# A fitted model's guesses for real and hypothetical materials

| crystal | symmetry | case | method | remark | result |
|---|---|---|---|---|---|
| glassy In0.66Ge0.22Zr0.12O1.67 | - | - | ML-r2SCAN+rVV10 | a learned potential made the glass | formation energy E_f -2.02 eV/atom |
| NaScHfSe4 | P21/m | - | ML-r2SCAN+rVV10 | - | bulk modulus 37.6 GPa |
| Cu1 Y8 Zn2 | C2/m, monoclinic | - | ML-r2SCAN | - | formation enthalpy -0.14 eV/atom |
| glassy La0.54Si0.46O1.73 | - | - | ML-r2SCAN+rVV10 | a learned potential made the glass | formation energy E_f -3.47 eV/atom |
| glassy As54S19Se14Te13 | - | - | an ML model of a learned potential | - | mass density 4.20 g/cm3 |
| Y6Si3S14 | P3 | Si and Y on each other's sites, charge: 0 | ML-r2SCAN | - | formation energy of a pair of neighbouring anti-site defects 2.28 eV |
| Ga3 Li1 P2 Se2 | P-4m2, tetragonal | Se-site N | ML-r2SCAN with HSE06 band edges | further charges may be stable | ε(0/−) − E_v 0.32 eV |
| Ag1 Ge2 Pt1 Y1 | P3m1, trigonal | (02-21) surface | ML-r2SCAN | - | workfunction 4.10 eV |